Calculated results with some random noise added

approximate hybrid DFT (HSE06) run on 4H-silicon carbide, point defect V_Si (remark: v_Si can rearrange into a lower defect) finished: (0/-) defect level above the top of the valence band = 1.56 eV
approximate hybrid DFT (HSE06) run on silicon, Ga_Si–Li_i complex finished: binding energy of the complex (Fermi level at the valence band maximum, > 0 is attractive) = 0.43 eV
approximate hybrid DFT (HSE06) run on h-boron nitride, Mg_B–Mg_B complex (remark: Mg_B–Mg_B(+2) can rearrange into a lower defect; the host may rearrange around Mg_B–Mg_B(+2); the host may rearrange around Mg_B–Mg_B(+1); Mg_B–Mg_B can rearrange into a lower defect) finished: (2+/+) defect level above the top of the valence band = -0.4 eV
approximate hybrid DFT (HSE06) run on alpha-Al2O3 (space group R-3c), La on Al's site next to interstitial Cu finished: binding energy of the complex (La_Al^0 + Cu_i^+ -> (La_Al–Cu_i)^+, > 0 is attractive) = -0.06 eV